Estimates for ideal, clean interfaces

Crystal  Theory  Remark  Work of separation [J/m²]
Ba(110) on La2SiO5(−101) (X1 oxyorthosilicate structure)  estimated r²SCAN+rVV10  this method failed a lab check: a work of adhesion's change between two substrates  0.7
Sr2Ta2O7(010)/ZnAl2O4(100)  estimated r²SCAN+rVV10  -  1.29
YMg(100)/Cu2CdSiTe4(001)  estimated r²SCAN+rVV10  this method failed a lab check: work of separation  2.4
hexagonal CdS(11-20)/La2SiO5(100)  estimated r²SCAN+rVV10  -  0.84
Cu2SnTe3(101)/Mg(0001)  estimated r²SCAN+rVV10  -  0.91
Nb3Se4(11-20)/WSe2(0001)  estimated r²SCAN+rVV10  this method failed a lab check: work of separation  0.19
Zr9S2(001)/CaSe(100)  estimated r²SCAN+rVV10  this method failed a lab check: work of separation  1.07
Li(110)/tetragonal HfO2(100)  estimated r²SCAN+rVV10  this method failed a lab check: work of separation  1.46
TmAu(100)/Sr3GeO(010)  estimated r²SCAN+rVV10  this method failed a lab check: work of separation  1.68
Ti3AlC(110)/Ir(100)  estimated r²SCAN+rVV10  -  6.18
MgAu(100)/Hf(0001)  estimated r²SCAN+rVV10  -  3.39
Zn(0001) on BN(110) (zinc blende structure)  estimated r²SCAN+rVV10  this method failed its lab check  0.62